Estimates, from a fitted model

# ML-estimated static dielectric constant; ML-estimated Debye temperature Θ_D [K]; ML-estimated coefficient of thermal conductivity [W m⁻¹ K⁻¹]
Zn<sub>5.7</sub>GaSn<sub>0.3</sub>O<sub>8</sub>, 9.2 430 9.8
H<sub>2</sub>HgO<sub>6</sub>S<sub>2</sub>, 8.1 210 1.24
HoNaO<sub>4</sub>Si, 9.4 480 2.76
InMgO(AsO4), 8.7 450 4.58
PbTi<sub>0.42</sub>Hf<sub>0.58</sub>O<sub>3</sub>, 304 290 1.64
Cd<sub>0.92</sub>Zn<sub>0.08</sub>As<sub>2</sub> [I4<sub>1</sub>22, #98], 17.3 220 2.03
Sc<sub>0.31</sub>Ga<sub>0.69</sub>N [P6<sub>3</sub>mc, #186], 13.5 570 12.7
AlBa<sub>2</sub>ClO<sub>3</sub> [P4/nmm, #129], 12.9 330 1.84
Ca2NiMoO6, 18.6 510 2.67
Cl<sub>6</sub>IP, 5.0 140 0.91
CaBr2O6 [P21/c], 6.8 280 2.00
Cl<sub>2</sub>Ge, 17.3 180 1.57
Mn9Cu7Cl2O15, 12.4 370 2.97
FeGdPdS4, 18.2 270 2.02
Li<sub>3.12</sub>V<sub>0.1</sub>P<sub>0.9</sub>O<sub>4</sub>, 6.4 650 4.14
GdTaPdO6, 18.8 390 3.90
AlO<sub>4</sub>Sr, 8.5 450 2.80
Ga<sub>0.13</sub>Fe<sub>1.87</sub>O<sub>3</sub>, 21.0 570 8.3
B2NiIrS6, 11.1 360 6.3
Nb<sub>2</sub>O<sub>15</sub>Sb<sub>2</sub>Sr<sub>5</sub>, 24.8 460 1.49
Lu0.8Bi0.2Cl3, 8.0 160 0.81
Tb<sub>0.3</sub>Dy<sub>0.7</sub>Br<sub>3</sub>, 7.4 140 0.69
O<sub>7</sub>Pt<sub>2</sub>Zr<sub>2</sub>, 16.4 440 7.9
Ca<sub>0.9</sub>Sr<sub>0.1</sub>CN<sub>2</sub> [R-3m, #166], 8.0 390 8.5
BO<sub>6</sub>TaTi, 37.0 560 4.82
La2Mn2Se2S3, 23.0 250 1.37
H<sub>2</sub>O<sub>3</sub>Ru, 15.5 470 5.6
B<sub>2</sub>MnO<sub>8</sub>Ti<sub>2</sub>, 15.8 640 3.74
KLaNb<sub>2</sub>O<sub>7</sub> [P4/mmm, #123], 62 400 1.77
Lu2CuS5Hg, 15.4 220 1.38
ScCoO3, 16.4 620 7.3
S<sub>4</sub>SiZr, 11.3 320 2.85